Rough figures, taken from calculations and perturbed at random.

For a system consisting of a substitutional zinc impurity at the gallium site adjacent to a substitutional carbon impurity at the gallium site (Zn_{Ga}–C_{Ga}) in wurtzite GaN (P6_3mc), the approximate r²SCAN energy of the lowest-lying structure found with net charge 0 and pair distance 4.5 Å, referenced to the closest pair is 0.43 eV.
Note that the approximate r²SCAN energy of the lowest-lying structure found with net charge -1 and pair distance 5.51 Å, referenced to the closest pair for Sr on La's site next to Y on La's site in hexagonal La2O3 (P-3m1) is about -0.20 eV.
For a system consisting of a substitutional nitrogen impurity at the oxygen site adjacent to a substitutional lanthanum impurity at the hafnium site (N_{O}–La_{Hf}) in monoclinic HfO2, the approximate r²SCAN energy of the lowest-lying structure found with net charge -2 and pair distance 4.36 Å, referenced to the closest pair is -0.12 eV.
This section concerns Be on In's site next to O on P's site in zinc-blende InP (F-43m), whose energy of the lowest-lying structure found with net charge 0 and pair distance 4.9 Å, referenced to the closest pair in approximate r²SCAN is 0.31 eV.
For a vacancy of O next to a vacancy of O in cubic Sc2O3 (Ia-3), approximate r²SCAN gives the energy of the lowest-lying structure found with net charge +4 and pair distance 4.48 Å, referenced to the closest pair as about -0.3 eV.
The approximate r²SCAN energy of the lowest-lying structure found with net charge +1 and pair distance 4.01 Å, referenced to the closest pair for a substitutional carbon impurity adjacent to a substitutional bismuth impurity (C_{Ge}–Bi_{Ge}) in Ge-I is 0.05 eV.
Going by approximate r²SCAN, the energy of the lowest-lying structure found with net charge +3 and pair distance 4.81 Å, referenced to the closest pair for an oxygen vacancy defect adjacent to a substitutional tantalum impurity at the zirconium site (Vac_{O}–Ta_{Zr}) in m-ZrO2 should be about -0.10 eV.
Within the approximate r²SCAN approximation, the energy of the lowest-lying structure found with net charge 0 and pair distance 3.85 Å, referenced to the closest pair for Ga on Si's site next to Sb on Si's site in diamond cubic Si (Fd-3m) takes the value about 0.32 eV.
Q: What is the approximate r²SCAN energy of the lowest-lying structure found with net charge +1 and pair distance 4.28 Å, referenced to the closest pair for a substitutional gallium impurity at the aluminum site adjacent to a substitutional fluorine impurity at the oxygen site (Ga_{Al}–F_{O}) in θ-Al2O3 (C2/m)? A: -0.07 eV.
